| compound | symmetry | functional | remark | ω_max(Γ) [cm-1] |
|---|---|---|---|---|
| NH₄Fe(C₂O₄)₂·2H₂O | P6₂22 | ML-r2SCAN+rVV10 | without LO-TO splitting | 3697 |
| HfGe2 | Pnma | ML-r2SCAN | without LO-TO splitting | 241 |
| NaV₂F₆ | C2/m | ML-r2SCAN | without LO-TO splitting | 507 |
| MgTi2Ga2P4Se15 | P-1 | ML-r2SCAN | without LO-TO splitting | 479 |
| SrSc2(TeO3)4 | P-1 | ML-r2SCANh | without LO-TO splitting | 826 |
| HfBO₃ | P2₁/c | ML-HSE06 | without LO-TO splitting | 1329 |
| Mg₂ZnAsP | Cmc2₁ | ML-r2SCAN | without LO-TO splitting | 339 |
| Pt₂Se | Cmcm | ML-r2SCAN+rVV10 | without LO-TO splitting | 235 |
| Mg₃Ga₂Se₆ | P-3c1 | ML-r2SCAN+rVV10 | without LO-TO splitting | 338 |
| Pt₂AuBi₄ | Fd-3m | ML-r2SCAN | without LO-TO splitting | 145 |
| Hf₃Zn₁₂NiRu₂ | F-43m | ML-r2SCAN | without LO-TO splitting | 301 |
| GaAl3VTe8 | R3m | ML-r2SCAN+rVV10 | without LO-TO splitting | 328 |
| RbScF₄ | Ima2 | ML-r2SCAN | without LO-TO splitting | 561 |
| In₂Cu(SeO₄)₂(TeO₃)₂ | P-1 | ML-r2SCAN | without LO-TO splitting | 939 |
| BaSr₃Mn₄O₁₂ | P-3m1 | ML-r2SCAN+U | without LO-TO splitting | 772 |
| Ba₂CaMg₁₆ | R3m | ML-r2SCAN | without LO-TO splitting | 275 |